# Output of a DFT surrogate for materials that may not exist (not first-principles results)

Within ML-r2SCAN, tetragonal Cu2F2O4Sr3 (I4/mmm) (at 300 K) is found to have a κL (isotopically pure) of 4.6 W/m·K.
Within ML-r2SCAN, tetragonal AgBHg2S4 (I-4) (at 300 K) is found to have a κL (isotopically pure) of 0.41 W/m·K.
cubic B6Fr4Sb11 (F23) (temperature: 300) was studied in ML-r2SCAN, where its κL (avg., isotopically pure, 300 K, r2SCAN-BTE) equals 0.246 W/m·K.
Within ML-r2SCAN, tetragonal ordered Ca0.5Sr0.5ZnF4 (I-4) (at 300 K) is found to have a κL (isotopically pure) of 1.66 W/m·K.
monoclinic Bi2InNa3S6 (C2/m) (temperature: 300) was studied in ML-r2SCAN, where its κL (avg., isotopically pure, 300 K, r2SCAN-BTE) equals 1.34 W/m·K.
Within ML-r2SCAN, tetragonal As2MgSn (I-42d) (at 300 K) is found to have a κL (isotopically pure) of 13.8 W/m·K.
orthorhombic Cu3La2O10Ti2 (Pmmn) (at 300 K) was studied in ML-r2SCAN+U, where its κL (isotopically pure) equals 3.4 W/m·K.
Within ML-r2SCAN+U, Fe2CrO5 (Pc) (at 300 K) is found to have a κL (isotopically pure) of 7.6 W/m·K.
Within ML-r2SCAN, Tl3BSe3 (P63/m) (at 300 K) is found to have a κL (isotopically pure) of 0.40 W/m·K.
rhombohedral HfNb3O6 (R-3) (temperature: 300) was studied in ML-r2SCAN, where its κL (avg., isotopically pure, 300 K, r2SCAN-BTE) equals 12.7 W/m·K.
Within ML-r2SCAN+rVV10, tetragonal BeS5Zn4 (I-4m2) (temperature: 300) is found to have a κL (avg., isotopically pure, 300 K, r2SCAN-BTE) of 21.4 W/m·K.
Within ML-r2SCAN, rhombohedral AlLiMg2O4 (R3c) (temperature: 300) is found to have a κL (avg., isotopically pure, 300 K, r2SCAN-BTE) of 21.7 W/m·K.
cubic CdF8Na6 (Fm-3m) (at 300 K) was studied in ML-r2SCAN, where its κL (isotopically pure) equals 2.77 W/m·K.
Within ML-r2SCAN, monoclinic La3Na4O11Sc3 (C2/c) (temperature: 300) is found to have a κL (avg., isotopically pure, 300 K, r2SCAN-BTE) of 2.12 W/m·K.
monoclinic CdNa2SSiTe3 (Cm) (at 300 K) was studied in ML-r2SCAN+rVV10, where its κL (isotopically pure) equals 0.59 W/m·K.
Within ML-r2SCAN+U, monoclinic CuO8Zr3 (C2/m) (at 300 K) is found to have a κL (isotopically pure) of 5.3 W/m·K.
Within ML-r2SCAN, monoclinic Co2O7P2 (C2/c) (at 300 K) is found to have a κL (isotopically pure) of 3.18 W/m·K.
Within ML-r2SCAN, orthorhombic Bi2ClO4Tm (Pbcn) (at 300 K) is found to have a κL (isotopically pure) of 3.8 W/m·K.
monoclinic CrGa14In10S34 (Cc) (temperature: 300) was studied in ML-r2SCAN+rVV10, where its κL (avg., isotopically pure, 300 K, r2SCAN-BTE) equals 1.63 W/m·K.
Within ML-r2SCAN, monoclinic Cd3Cl8Na2 (C2/m) is found to have a κL (avg., isotopically pure, 300 K, r2SCAN-BTE) of 1.11 W/m·K.
Within ML-r2SCAN, monoclinic Cu3PSSe3 (Cm) (at 300 K) is found to have a κL (isotopically pure) of 3.03 W/m·K.
Within ML-r2SCAN+U+rVV10, triclinic Fe6Mo9O40SeV (P-1) (at 300 K) is found to have a κL (isotopically pure) of 1.70 W/m·K.
CsTl3Te2 (Immm) (at 300 K) was studied in ML-r2SCAN+rVV10, where its κL (isotopically pure) equals 0.36 W/m·K.
Within ML-r2SCAN, tetragonal Na6O4Zn (P4_2/nmc) (at 300 K) is found to have a κL (isotopically pure) of 3.08 W/m·K.
Within ML-r2SCAN, K2Pt(NO2)3Cl3 (P21/m) (at 300 K) is found to have a κL (isotopically pure) of 0.70 W/m·K.
Within ML-r2SCAN, tetragonal BBa2BrS3 (P42_12) (at 300 K) is found to have a κL (isotopically pure) of 0.73 W/m·K.
Al2SiTe (I-42d) (at 300 K) was studied in ML-r2SCAN+rVV10, where its κL (isotopically pure) equals 17.4 W/m·K.
tetragonal ordered ZnGe0.5Si0.5As2 (I-4) was studied in ML-r2SCAN, where its κL (avg., isotopically pure, 300 K, r2SCAN-BTE) equals 20.4 W/m·K.
triclinic As4Be2CdMg6Sb2 (P-1) (temperature: 300) was studied in ML-r2SCAN+rVV10, where its κL (avg., isotopically pure, 300 K, r2SCAN-BTE) equals 1.39 W/m·K.
Within ML-r2SCAN, tetragonal FePdSb2Ti2 (I-42d) (at 300 K) is found to have a κL (isotopically pure) of 10.3 W/m·K.
tetragonal Ag2BeSe4Si (I-4) (at 300 K) was studied in ML-r2SCAN, where its κL (isotopically pure) equals 0.77 W/m·K.
Within ML-r2SCAN, tetragonal C3F10Gd7Tl (I4/mmm) is found to have a κL (avg., isotopically pure, 300 K, r2SCAN-BTE) of 2.32 W/m·K.